Estimated by a model fitted to DFT

Crystal & Symmetry & System & Method & Remark & Result \\
\hline
boron nitride & F$\bar{4}$3m, No. 216 & vacancy-mediated cadmium diffusion on the boron sublattice, zinc-blende, q=-4 & ML-HSE & - & migration barrier 3.42 eV \\
TiO2 & P42/mnm & Zr migration by the interstitial mechanism, rutile, charge +2 & estimated r²SCAN & - & migration barrier 1.65 eV \\
rhombohedral LAO & - & $\mathrm{Mg_{La}}$-$\mathrm{Sc_{La}}$ associate & ML-HSE & - & pairing energy (energy released on pairing) for $\mathrm{Mg_{La}}$ (q = -1) + $\mathrm{Sc_{La}}$ (q = 0) ⇌ ($\mathrm{Mg_{La}}$–$\mathrm{Sc_{La}}$) (q = -1) 0.09 eV \\
α-quartz silicon dioxide & P3$_2$21, No. 154 & $\mathrm{F_{O}}$-$\mathrm{O_{i}}$ associate & ML-predicted HSE & shallow levels aren't counted & E$_{CBM}$ - E(1+/0) 6.29 eV \\
diamond (carbon) & - & $\mathrm{Lu_{C}}$-$\mathrm{H_{i}}$ associate & ML-predicted HSE & - & pairing energy (energy released on pairing) for E$_F$ at the VBM 1.7 eV \\
cubic gallium(III) arsenide & - & $\mathrm{Si_{Ga}}$-$\mathrm{Cr_{i}}$ associate & estimated HSE & - & pairing energy (energy released on pairing) for neutral defects 0.2 eV \\
bixbyite scandia & - & $\mathrm{Li_{Sc}}$-$\mathrm{N_{i}}$ associate & estimated HSE & - & pairing energy (energy released on pairing) for $\mathrm{Li_{Sc}}$ (q = -1) + $\mathrm{N_{i}}$ (q = +2) ⇌ ($\mathrm{Li_{Sc}}$–$\mathrm{N_{i}}$) (q = +1) 2.8 eV \\
baddeleyite-type hafnia & - & $\mathrm{Be_{Hf}}$-$\mathrm{Co_{i}}$ associate & ML-estimated HSE & - & pairing energy (energy released on pairing) for $\mathrm{Be_{Hf}}$ (q = -2) + $\mathrm{Co_{i}}$ (q = +2) ⇌ ($\mathrm{Be_{Hf}}$–$\mathrm{Co_{i}}$) (q = 0) 2.44 eV \\
zirconium dioxide & P2$_1$/c, No. 14 & tungsten interstitial migration, monoclinic, q=+4 & ML-r²SCAN & - & migration barrier 2.41 eV \\
beta-silicon nitride & - & $\mathrm{Cd_{Si}}$-$\mathrm{Cd_{Si}}$ associate & ML-estimated HSE & shallow levels aren't counted & E(0/1-) - E$_{VBM}$ 0.91 eV \\
4H-silicon carbide & - & $\mathrm{Te_{C}}$-$\mathrm{V_{C}}$ associate & ML-HSE & - & pairing energy (energy released on pairing) for $\mathrm{Te_{C}}$ (q = +2) + $\mathrm{V_{C}}$ (q = 0) ⇌ ($\mathrm{Te_{C}}$–$\mathrm{V_{C}}$) (q = +2) 1.89 eV \\
IGZO & P2/m, No. 10 & $\mathrm{Fe_{Zn}}$-$\mathrm{Ti_{Zn}}$ associate, ordered arrangement of the alloy atoms & estimated HSE & - & pairing energy (energy released on pairing) for E$_F$ at the CBM 0.16 eV \\
yttria & Ia$\bar{3}$, No. 206 & copper interstitial migration, bixbyite, q=+2 & surrogate r²SCAN & - & migration barrier 1.07 eV \\
wurtzite AlN & P63mc & Ag on Al's site next to Si on Al's site & surrogate HSE & - & pairing energy (energy released on pairing) for $\mathrm{Ag_{Al}}$ (q = -2) + $\mathrm{Si_{Al}}$ (q = +1) ⇌ ($\mathrm{Ag_{Al}}$–$\mathrm{Si_{Al}}$) (q = -1) 1.21 eV \\
tetragonal rutile stannic oxide & - & $\mathrm{Mg_{Sn}}$-$\mathrm{Mn_{Sn}}$ associate & estimated HSE & - & pairing energy (energy released on pairing) for $\mathrm{Mg_{Sn}}$ (q = +1) + $\mathrm{Mn_{Sn}}$ (q = +1) ⇌ ($\mathrm{Mg_{Sn}}$–$\mathrm{Mn_{Sn}}$) (q = +2) 0.85 eV \\
diamond cubic Si & Fd-3m & interstitial Cl next to interstitial Li & estimated HSE & - & pairing energy (energy released on pairing) for neutral defects 0.68 eV \\
germanium & Fd$\bar{3}$m, No. 227 & vacancy-mediated hydrogen diffusion on the germanium sublattice, diamond-cubic, q=+1 & ML-predicted r²SCAN & - & migration barrier 1.22 eV \\
zirconium orthosilicate & I4$_1$/amd, No. 141 & tantalum interstitial migration, zircon-type, q=+2 & surrogate HSE & - & migration barrier 0.56 eV \\
CaF2 & Fm-3m & Ti on Ca's site next to interstitial F & ML-estimated HSE & - & pairing energy (energy released on pairing) for neutral defects 5.32 eV \\
bixbyite In2O3 & Ia-3 & Mo on In's site next to Te on O's site & ML-predicted HSE & - & pairing energy (energy released on pairing) for E$_F$ at midgap 0.3 eV \\
sphalerite-type cadmium telluride & - & $\mathrm{Be_{Cd}}$-$\mathrm{N_{Te}}$ associate & ML-predicted HSE & - & pairing energy (energy released on pairing) for $\mathrm{Be_{Cd}}$ (q = 0) + $\mathrm{N_{Te}}$ (q = -1) ⇌ ($\mathrm{Be_{Cd}}$–$\mathrm{N_{Te}}$) (q = -1) -0.21 eV \\
zinc-blende gallium(III) phosphide & - & $\mathrm{N_{P}}$-$\mathrm{Re_{Ga}}$ associate & ML-predicted HSE & shallow levels aren't counted & E(0/1-) - E$_{VBM}$ 1.81 eV \\
sphalerite (zinc sulphide) & - & $\mathrm{Fe_{Zn}}$-$\mathrm{Si_{S}}$ associate & ML-predicted HSE & - & pairing energy (energy released on pairing) for neutral defects 0.73 eV \\
zinc-blende GaSb & F-43m & O on Sb's site next to interstitial C & ML-predicted HSE & - & pairing energy (energy released on pairing) for $\mathrm{O_{Sb}}$ (q = -1) + $\mathrm{C_{i}}$ (q = 0) ⇌ ($\mathrm{O_{Sb}}$–$\mathrm{C_{i}}$) (q = -1) 1.53 eV \\